Surrogate-model predictions

Task: estimate the ML-estimated r2SCAN+rVV10 result for P42/m PdS(101) on F-43m ScPtSb(110).
Answer: work of separation 2.28 J/m²

Q: What does ML-estimated r2SCAN+rVV10 give for Pnma GeS(001) on top of Fd3̄m Ca₂Ta₂O₇(100)?
A: The work of separation is 0.78 J/m².

Q: What does ML-estimated r2SCAN+rVV10 give for Pnma Pt₂Ge₃(201) on top of P6₂22 TaGe₂(101̄0)?
A: The work of separation is 2.6 J/m².

Task: estimate the ML-estimated r2SCAN+rVV10 result for R-3c TeO3(01-12) on Pca21 ZrO2(110).
Answer: work of separation 1.75 J/m²

Q: What does ML-estimated r2SCAN+rVV10 give for P6₃/mmc Hf(101̄1) on top of Pm3̄m ThTe(110)?
A: The work of separation is 2.39 J/m².

Q: What does ML-estimated r2SCAN+rVV10 give for P4̄2₁c Pd₄S(110) on top of I4/mcm Ta₂B(101)?
A: The work of separation is 5.23 J/m².

Q: What does ML-estimated r2SCAN+rVV10 give for P6̄2m Pd₂Si(101̄0) on top of I4₁/amd ThSiO₄(100) (remark: this method failed a lab check: work of separation)?
A: The work of separation is 1.27 J/m².

Q: What does ML-estimated r2SCAN+rVV10 give for Pm3̄m NbO(100) on top of R3̄m MoB₂(101̄1)?
A: The work of separation is 4.81 J/m².

Task: estimate the ML-estimated r2SCAN+rVV10 result for F4̄3m ZnSe(100) on top of Fm3̄m NaBr(100).
Answer: work of separation 0.43 J/m²

Q: What does ML-estimated r2SCAN+rVV10 give for P3̄m1 SrZn₂P₂(0001) on top of P4₁2₁2 SiO₂(001)?
A: The work of separation is 1.28 J/m².

Q: What does ML-estimated r2SCAN+rVV10 give for Cmcm TaB(111) on top of F4̄3m ZnS(110) (remark: this method failed a lab check: work of separation)?
A: The work of separation is 1.69 J/m².

Q: What does ML-estimated r2SCAN+rVV10 give for P6̄m2 MoC(112̄0) on top of P6̄m2 TaN(112̄0)?
A: The work of separation is 7.04 J/m².

Q: What does ML-estimated r2SCAN+rVV10 give for Cmcm BaPd(010) on top of R3̄m NaHoS₂(101̄4) (remark: this method failed a lab check: work of separation)?
A: The work of separation is 0.8 J/m².

Q: What does ML-estimated r2SCAN+rVV10 give for P4/mmm TiAlN2(001) [rock salt (100)] on P41212 TeO2(101) (remark: this method failed a lab check: work of separation)?
A: The work of separation is 2.03 J/m².

Q: What does ML-estimated r2SCAN+rVV10 give for Fm3̄m TbN(100) on top of Fm3̄m Rb₂O(110)?
A: The work of separation is 0.8 J/m².

Q: What does ML-estimated r2SCAN+rVV10 give for Pm3̄m NbIr₃(100) on top of P6₃/mmc Zr(0001)?
A: The work of separation is 6.27 J/m².

Q: What does ML-estimated r2SCAN+rVV10 give for R3̄ CaPtF₆(011̄2) on top of P3̄m1 Ba₅Nb₄O₁₅(0001)?
A: The work of separation is 0.54 J/m².

Q: What does ML-estimated r2SCAN+rVV10 give for R3̄c Al₂O₃(011̄2) on top of Pnma Ca₂Si(001)?
A: The work of separation is 1.15 J/m².

Q: What does ML-estimated r2SCAN+rVV10 give for Pm-3m ZrRu(111) on P4mm BaTiO3(210) (remark: this method failed a lab check: work of separation)?
A: The work of separation is 2.22 J/m².

Q: What does ML-estimated r2SCAN+rVV10 give for I4₁md NbAs(001) on top of Fm3̄m HoS(100)?
A: The work of separation is 2.33 J/m².

Q: What does ML-estimated r2SCAN+rVV10 give for I41/amd HfSiO4(110) on P4/nmm PbClF(001)?
A: The work of separation is 0.31 J/m².

Task: estimate the ML-estimated r2SCAN+rVV10 result for Pbcn CaNb₂O₆(010) on top of Fm3̄m KI(100).
Answer: work of separation 0.44 J/m²

Task: estimate the ML-estimated r2SCAN+rVV10 result for Pnma MoGe₂(001) on top of P4/mcc NbTe₄(110).
Answer: work of separation 1.47 J/m²

Task: estimate the ML-estimated r2SCAN+rVV10 result for P6̄m2 WC(101̄0) on top of Fm3̄m ScB₁₂(110).
Answer: work of separation 4.29 J/m²

Task: estimate the ML-estimated r2SCAN+rVV10 result for Cu(001)/ilmenite-type MgTiO₃(101̄4) (remark: this method failed a lab check: a work of adhesion's change between two substrates).
Answer: work of separation 1.03 J/m²

Q: What does ML-estimated r2SCAN+rVV10 give for P6̄2m Pd₂Ge(112̄1) on top of Fm3̄m K₂O(110) (remark: this method failed a lab check: work of separation)?
A: The work of separation is 1.35 J/m².

Task: estimate the ML-estimated r2SCAN+rVV10 result for Cu(111)/K-terminated cubic perovskite-type KMgF₃(001) (remark: this method failed a lab check: a work of adhesion's change between two substrates).
Answer: work of separation 0.29 J/m²

Task: estimate the ML-estimated r2SCAN+rVV10 result for Cr(110)/tugarinovite-type WO₂(100) (remark: this method has passed no lab check, and failed one on pairs that react).
Answer: work of separation 2.91 J/m²

Q: What does ML-estimated r2SCAN+rVV10 give for Pm3̄m Pd₃Sn(110) on top of Fm3̄m Cs₂PtCl₆(110) (remark: this method failed a lab check: work of separation)?
A: The work of separation is 0.66 J/m².

Task: estimate the ML-estimated r2SCAN+rVV10 result for P6₃/mmc Ru(0001) on top of P2₁ Te₂O₅(100) (remark: this method failed a lab check: work of separation).
Answer: work of separation 2.48 J/m²

Task: estimate the ML-estimated r2SCAN+rVV10 result for P2₁/c La₂Si₂O₇(011) on top of P4̄m2 Si₃Ge(112) [diamond structure (110)].
Answer: work of separation 1.01 J/m²

Q: What does ML-estimated r2SCAN+rVV10 give for Cmcm YSi(001) on P63/mmc Tb(0001)?
A: The work of separation is 2.29 J/m².